ML-r²SCAN gives EuRh3Si2 [P6/mmm, no. 191] a mean atomic volume of 16.1 Å^3/atom. ML-r²SCAN gives Nb3Mg5Cu2 [P-3] a mean atomic volume of 18.2 Å^3/atom.